Estimates from a network trained on simulations for known or invented materials (not simulated directly):

## HgCrMoO6 [P42nm]
ML-HSE06 results
predicted smallest valence-to-conduction band separation at the same k-point: 2.12 eV